Estimates, from a fitted model

Properties of AsOBr
ML-estimated E_g: 3.4 eV
GeBi4Te4 (P-3m1) features an ML-estimated band-gap energy of 0.18 electron-volts.
The ML-estimated band gap of KEr0.85Nd0.15Mo2O8 is 3.30 eV at ambient temperature.
Lab notebook, p. 12: Rb$_{2}$CCl$_{6}$, ML-estimated band gap = 4.8 electron-volts
Actually the ML-estimated band gap of GaSb$_{0.98}$P$_{0.02}$ is 0.74 eV.
entry: KFeTe$_{2}$ (potassium iron telluride) | ML-estimated fundamental band gap | 0.63 electron volts
Subject: Br$_6$H$_8$N$_2$W ML-estimated band gap
Hi, the value is 0.52 eV.
Moreover, TlGe$_{4}$AgS$_{2}$O$_{4}$ has an ML-estimated band gap energy of 1.90 eV.